At the ML-r²SCAN level, a film of Zr₅Ge₃ on Cd₂SeTe(001) shows a specific interface energy γi of -0.18 J/m2.

According to ML-r²SCAN, a film of PtCoO₂ on Si(111) has a specific interface energy γi of -5.04 J/m2.

According to ML-r²SCAN, TiH2 on 3C-SiC(110) has a specific interface energy γi of 1.86 J/m2.

According to ML-r²SCAN, a film of Ti₃Ga on GaN(0001̄) has a specific interface energy γi of -1.69 J/m2.

According to ML-r²SCAN, a film of Pd₃Pb on GaAs(001) has a specific interface energy γi of 0.35 J/m2.

According to ML-r²SCAN, a film of NbB on Ga₂AsSb(001) has a specific interface energy γi of 1.56 J/m2.

According to ML-r²SCAN, a film of Sc₃CoC₄ on InAlP₂(110) has a specific interface energy γi of -0.09 J/m2.

At the ML-r²SCAN level, a film of LaSi on 6H-SiC(0001) shows a specific interface energy γi of 1.82 J/m2.